Estimates from a network trained on simulations for known or invented materials.

compound, symmetry, theory, conduction-band effective mass [m_0]
monoclinic Ga7Si5As3P6O43, P2/m, ML-r2SCAN+rVV10, 0.68
Nd2Cu2O2SeS, P4mm, ML-r²SCAN, 0.38
Mo8O21, C2, ML-r2SCAN+U, 2.8
orthorhombic Zr(CO3)2, Amm2, ML-r2SCAN+rVV10, 1.14
monoclinic Ba2Se(OH)6, P2_1/c, ML-r²SCAN, 1.62
triclinic calcium cerium silver chloride CaCeAg2Cl8, P-1, ML-r2SCAN+rVV10, 41
orthorhombic Sr3(BH4)3(BO3), Cmc2_1, ML-r²SCAN, 0.91
orthorhombic NaBi3O4F2, Amm2, ML-r²SCAN, 0.54
tetragonal FrSr(BH4)3, I4/mmm, ML-r²SCAN, 0.78
triclinic C13H28Sb2O13, P1, ML-r2SCAN+rVV10, 5.9
LiAgSrCl4, C2, ML-r2SCAN+U, 0.47
CsBaPSe4, P21/m, ML-r2SCAN+rVV10, 0.73
monoclinic B14H10Br2Cu2N4, P2_1/c, ML-r2SCAN+rVV10, 2.62
rhombohedral Tl2MgSiTe4, R32, ML-r2SCAN+rVV10, 0.48
ErMnO4, Pm, ML-r2SCAN+rVV10, 3.8
Ti2SnO6, P-31m, ML-r²SCAN, 0.86
cubic yttrium manganese oxide Y2Mn2O7, Fd-3m, ML-r2SCAN+U, 0.94
La2H2FI3, P3m1, ML-r2SCAN+rVV10, 2.74
monoclinic potassium scandium arsenide K3Sc2As3, P2_1/m, ML-r2SCAN+rVV10, 2.25
Mn4PtAl2B4O12, I-42m, ML-r2SCAN+U+rVV10, 1.08
Cs3K3SeSF2, P-3m1, ML-r²SCAN, 0.40
orthorhombic scandium hafnium oxide Sc2HfO5, Cmc2_1, ML-r²SCAN, 1.63
orthorhombic Ba(H2Se)(SeH)2, Pmc2_1, ML-r2SCAN+rVV10, 0.71
tetragonal Cs2PdBr4Cl2, I4/mmm, ML-r2SCAN+rVV10, 0.45